{"compound": "orthorhombic NiTi7O4", "space_group": "No. 58", "method": "ML-r2SCAN", "modulus of elasticity in shear [GPa]": 118}
{"compound": "hexagonal Mg3Ac20Ba2Se30O5", "space_group": "No. 186", "method": "ML-HSE06", "electronic contribution to the dielectric constant": 5.78}
{"compound": "melt-quenched amorphous Ge15S19Sb25Se41", "method": "ML-r2SCAN+D3", "remark": "a learned potential made the glass", "E_form [eV per atom]": -0.20}
{"compound": "monoclinic NiPS3(001) on a cubic SnTe(100) substrate", "method": "ML-r2SCAN+rVV10", "remark": "this method failed a lab check", "work of separation (WoS) [J/m²]": 0.31}